Surrogate-model predictions

A nearest-neighbor pair of Nb substituting for Ga and Be at an In site in InGaZnO4 (P2/m) (an ordered alloy) was studied in ML-HSE06, where its complex binding energy with E_F at the conduction band's bottom equals 0.84 eV.
Hf on Y's site next to In on Y's site in bixbyite Y2O3 was studied in surrogate HSE06, where its binding energy of the -2 complex equals 0.34 eV.
Diffusing B interstitials carrying total charge -1 in LiTaO3 (R3c) (rhombohedral) was studied in ML-r2SCAN, where its diffusion barrier equals 1.33 eV.
Interstitial Fe next to interstitial Fe in Si-I was studied in estimated HSE06, where its binding energy (positive if they attract) (Fe_i(+1) + Fe_i(+1) → Fe_i–Fe_i(+2)) equals 0 eV.
Within ML-predicted HSE06, a complex of Mg in place of one Si atom and a V_Si vacancy in α-quartz SiO2 is found to have a complex binding energy, Mg_Si(-2) + v_Si(-2) → Mg_Si–v_Si(-4) of -1.12 eV.
The -1 state of Hf substituting Ga and migrating via a Ga vacancy in zinc-blende GaSb was studied in ML-HSE06, where its migration barrier equals 2.08 eV.
Within estimated HSE06, a complex of selenium at an oxygen site and zinc in place of one tin atom in rutile SnO2 is found to have a charge-neutral pair binding energy of 2.7 eV.
Within ML-estimated HSE06, substitutional germanium on the zinc sublattice next to a hydrogen atom at an interstitial site in zinc-blende ZnSe is found to have a defect-pair binding energy for Ge_Zn(0) + H_i(+1) → Ge_Zn–H_i(+1) of 1.16 eV.
Within ML-predicted HSE06, the Mg_Zn-Mn_Zn pair in zincite (ZnO) is found to have a binding energy for Mg_Zn(0) + Mn_Zn(+2) → Mg_Zn–Mn_Zn(+2) of 0.03 eV.
Ca in place of one Ga atom next to Cu substituting for Ga in wurtzite GaN was studied in ML-estimated HSE06 (remark: shallow levels aren't counted), where its 0/-1 charge-state transition energy above the VBM equals 0.77 eV.
An extra, interstitial Na atom beside Na replacing an Al atom in theta-Al2O3 was studied in ML-HSE06 (remark: shallow levels aren't counted), where its ε(+1/0) − E_V equals 0.78 eV.
The Fe_Al-K_i pair in wurtzite AlN was studied in ML-HSE06, where its binding energy when E_F lies at mid-gap equals 0.43 eV.
Within ML-estimated HSE06, a Mo atom occupying a Sr site beside In at a Sr site in tetragonal SrTiO3 is found to have a binding energy of the pair in charge state +2 of 0.03 eV.
Interstitial Ti diffusion in SiC (P63mc) (4H, charge 0) was studied in ML-HSE06, where its migration barrier equals 2.67 eV.
Within ML-predicted HSE06, the Mg_Hf-W_Hf pair in polar orthorhombic HfO2 is found to have an energy released by the reaction Mg_Hf(-2) + W_Hf(-4) → Mg_Hf–W_Hf(-6) of -0.99 eV.
Within ML-HSE06, a nearest-neighbor pair of a Li atom at an interstitial site and a V_O vacancy in β-Ga2O3 is found to have a binding energy (positive if they attract) (Fermi level at mid-gap) of -0.56 eV.
Within ML-predicted r2SCAN, Ga_Nb with a neighbouring V_Nb in Nb (bcc) is found to have an energy barrier for diffusion (excluding formation) of 0.99 eV.
Substitutional barium on the gallium sublattice paired with a lithium interstitial in zinc-blende GaAs was studied in ML-estimated HSE06 (remark: shallow levels aren't counted), where its E(+1/0) − E_VBM equals 0.1 eV.
Within surrogate HSE06, the 1NN complex of interstitial H with a single In atom replacing Zr in HfZrO4 (Pc) (an ordered alloy) is found to have a binding energy with the Fermi level at the host's own trapped hole's level of 0.02 eV.
Interstitial La carrying total charge +3 in ZrO2 (tetragonal) was studied in ML-predicted r2SCAN, where its long-range migration barrier equals 2.31 eV.
Within surrogate HSE06, the O_C-Pt_C pair in C (Fd-3m) is found to have a binding energy (attraction positive) for O_C(0) + Pt_C(-1) → O_C–Pt_C(-1) of 4.51 eV.
Migration of interstitial nickel in ZnS (F-43m) (zinc-blende, charge +2) was studied in estimated r2SCAN, where its rate-limiting migration barrier equals 0.7 eV.
Within ML-HSE06, the Be interstitial as a nearest neighbour of N at a site normally held by P in zinc-blende GaP (F-43m) is found to have an energy lowering upon pairing, N_P(0) + Be_i(+2) → N_P–Be_i(+2) of 0.36 eV.
Within surrogate HSE06, the nearest-neighbour pair of W on the B sublattice and the Sb_B substitutional defect in h-BN is found to have a fixed-charge binding energy (q = 0) of 1.08 eV.